ML BiOI supported on Cr(100)
functional: ML-r2SCAN+rVV10 with HSE06 band edges
remark: this method failed a lab check
Schottky barrier Φn: -0.69 eV